compound & symmetry & functional & work function [eV] \\
\hline
Eu$_{6}$ZrCuAs$_{8}$Pd$_{8}$(110) slab & I$\bar{4}$2m & ML-r2SCAN & 3.79 \\